Machine-learning estimates, not calculations

## P63/mmc Mg(10-11) on P6/mmm CoSn(20-21)
surrogate r2SCAN+rVV10 results
work of separation (WoS): 1.91 J m⁻²